Surrogate-model predictions

| Compound | System | Method | Association energy for Ca_Hf(-2) + Mn_i(-1) → Ca_Hf–Mn_i(-3) [eV] |
|---|---|---|---|
| polar orthorhombic HfO2 | Ca on Hf's site next to interstitial Mn | surrogate HSE06 | 0 |